Machine-learning estimates, not calculations

{"formula": "monoclinic ZrO2", "case": "Li_{Zr}–La_{Zr}", "xc": "ML-HSE06 hybrid DFT", "remark": "shallow levels aren't counted", "transition level below conduction band (+1/0) [eV]": 4.62}
{"formula": "Si", "case": "P_{Si}–O_{Si}", "xc": "ML-predicted HSE06 hybrid DFT", "remark": "shallow levels aren't counted", "transition level below conduction band (+1/0) [eV]": 0.41}
{"formula": "GaP", "case": "Nb_{Ga}–Cd_{Ga}", "xc": "ML-HSE06 hybrid DFT", "remark": "shallow levels aren't counted", "transition level below conduction band (+1/0) [eV]": 1.35}
{"formula": "AlN", "case": "Te_{N}–B_{Al}", "xc": "estimated HSE06 hybrid DFT", "remark": "shallow levels aren't counted", "transition level below conduction band (+3/+2) [eV]": 5.02}